Neural-network predictions for known or invented materials (not first-principles results)

La3NiBiS7 (P63), at a temperature of 300 K / ML-r2SCAN / frequency below which heat is carried (90%) 84 cm-1
MgGeSe$_{2}$ (P$\bar{4}$m2, #115), at a temperature of 300 K / ML-r2SCAN+rVV10 / frequency below which heat is carried (90%) 105 cm-1
K$_{3}$Al$_{2}$Ag$_{2}$AsS$_{7}$ (P1, #1), at a temperature of 300 K / ML-r2SCAN / frequency below which heat is carried (90%) 145 cm-1
ordered Ba$_{0.25}$Sr$_{1.75}$NiH$_{4}$ (Pmmn, #59), at a temperature of 300 K / ML-r2SCAN / frequency below which heat is carried (90%) 97 cm-1
Na$_{3}$MoO$_{4}$Cl (P4/nmm, #129), at a temperature of 300 K / ML-r2SCAN / frequency below which heat is carried (90%) 239 cm-1
CsGdZnS$_{3}$ (Cmcm, #63), at a temperature of 300 K / ML-r2SCAN+rVV10 / frequency below which heat is carried (90%) 126 cm-1
Ba$_{6}$Be$_{2}$ZnSb$_{3}$N$_{3}$ (P2$_{1}$/m, #11), at a temperature of 300 K / ML-r2SCAN+rVV10 / frequency below which heat is carried (90%) 121 cm-1
C16H20O2 (P-1), at 300 K / ML-r2SCAN / frequency below which heat is carried (90%) 143 cm-1
CuPbO2 (R-3m), at 300 K / ML-r2SCAN+U / frequency below which heat is carried (90%) 191 cm-1
Mg$_{3}$Te$_{2}$S (Immm, #71), at a temperature of 300 K / ML-r2SCAN / frequency below which heat is carried (90%) 120 cm-1
LaY15Mo16O48 (Cm), at 300 K / ML-r2SCAN+U / frequency below which heat is carried (90%) 147 cm-1
K2LiBi (Cmcm), at 300 K / ML-r2SCAN+rVV10 / frequency below which heat is carried (90%) 68.7 cm-1
NiZn$_{3}$O$_{4}$ (P3m1, #156), at a temperature of 300 K / ML-r2SCAN / frequency below which heat is carried (90%) 177 cm-1
Ta$_{2}$O$_{5}$ (Cmcm, #63), at a temperature of 300 K / ML-r2SCAN / frequency below which heat is carried (90%) 236 cm-1
AgNi$_{2}$TeO$_{6}$ (P1, #1), at a temperature of 300 K / ML-r2SCAN+U / frequency below which heat is carried (90%) 139 cm-1
LiPb$_{2}$IO$_{6}$ (C2/m, #12), at a temperature of 300 K / ML-r2SCAN+U / frequency below which heat is carried (90%) 297 cm-1
Ca$_{3}$Sc$_{2}$Hf$_{3}$O$_{12}$ (P$\bar{3}$, #147), at a temperature of 300 K / ML-r2SCAN / frequency below which heat is carried (90%) 215 cm-1
Ca$_{3}$VHgSbO$_{15}$ (I$\bar{4}$m2, #119), at a temperature of 300 K / ML-r2SCAN+U / frequency below which heat is carried (90%) 213 cm-1
Zr$_{3}$TeO$_{8}$ (P$\bar{3}$1c, #163), at a temperature of 300 K / ML-r2SCAN / frequency below which heat is carried (90%) 270 cm-1
TlAg$_{11}$V$_{12}$F$_{72}$ (C2/m, #12), at a temperature of 300 K / ML-r2SCAN / frequency below which heat is carried (90%) 196 cm-1
ZrSnSeS$_{3}$ (Pmn2$_{1}$, #31), at a temperature of 300 K / ML-r2SCAN+rVV10 / frequency below which heat is carried (90%) 112 cm-1
Rb2K2HgSb2 (R-3m), at 300 K / ML-r2SCAN+rVV10 / frequency below which heat is carried (90%) 54.8 cm-1
NaSn$_{4}$(PO$_{4}$)$_{3}$ (R3c, #161), at a temperature of 300 K / ML-r2SCAN / frequency below which heat is carried (90%) 109 cm-1
La$_{2}$NiZrO$_{6}$ (P2$_{1}$/c, #14), at a temperature of 300 K / ML-r2SCAN+U / frequency below which heat is carried (90%) 165 cm-1
La$_{4}$MnTeSe$_{6}$ (P6$_{3}$mc, #186), at a temperature of 300 K / ML-r2SCAN / frequency below which heat is carried (90%) 117 cm-1
BeSi$_{2}$As$_{2}$ (I$\bar{4}$m2, #119), at a temperature of 300 K / ML-r2SCAN / frequency below which heat is carried (90%) 149 cm-1
NaYO$_{2}$ (I4$_{1}$/amd, #141), at a temperature of 300 K / ML-r2SCAN / frequency below which heat is carried (90%) 240 cm-1
AgTe$_{2}$F$_{11}$ (Ima2, #46), at a temperature of 300 K / ML-r2SCAN / frequency below which heat is carried (90%) 240 cm-1
NaLaSe$_{2}$ (R$\bar{3}$m, #166), at a temperature of 300 K / ML-r2SCAN+rVV10 / frequency below which heat is carried (90%) 118 cm-1
RbGdTe$_{4}$ (P4/nbm, #125), at a temperature of 300 K / ML-r2SCAN+rVV10 / frequency below which heat is carried (90%) 74.3 cm-1
ScGaTeO$_{6}$ (P$\bar{3}$1c, #163), at a temperature of 300 K / ML-r2SCAN / frequency below which heat is carried (90%) 194 cm-1
CsLiPtCl$_{6}$ (P312, #149), at a temperature of 300 K / ML-r2SCAN+rVV10 / frequency below which heat is carried (90%) 73.9 cm-1